Estimates, from a fitted model

Columns: ML-estimated formation enthalpy [eV per atom]; ML-estimated atomic volume Ω [Å³]; ML-estimated bulk modulus [GPa]; ML-estimated Debye temperature [K]; ML-estimated highest phonon frequency ω_max [cm⁻¹]
Lu₃Zn₂₂ intermetallic, -0.27, 16.07, 90, 350, 252
Ge3W5, 0.03, 15.02, 260, 370, 310
cadmium silver tin sulfide CdAg₂SnS₄, -0.43, 24.2, 51, 200, 347
Ni₂FeGa intermetallic, -0.26, 11.93, 160, 320, 245
BeI₂O₂, -1.23, 22.4, 24, 190, 1038
Mo₃Sr₃Ce₄Si₄O₂₆, -3.12, 13.79, 100, 410, 1048
CrMnTe₂I, -0.52, 27.7, 27, 170, 262
HfGd₂ intermetallic, -0.08, 29.1, 49, 190, 125
dysprosium manganese gallium sulfide Dy₃MnGaS₇, -1.81, 20.7, 71, 290, 401
cadmium gadolinium fluoride Cd₂.₃Gd₀.₀₃F₀.₇, -0.77, 18.98, 61, 180, 188
cesium lanthanum fluoride CsLaF₄, -3.98, 18.89, 44, 250, 363
Pt₂Sc₃ intermetallic, -1.08, 19.41, 130, 240, 258
LaGe₀.₆Ni₄.₄ (space group P6/mmm), -0.37, 14.67, 130, 350, 286
Ge₂H₆Se, 0.03, 15.29, 9, 200, 2363
Co₂Pt intermetallic, -0.10, 12.58, 220, 350, 245
Si₂N₃, -1.15, 10.28, 260, 1000, 1051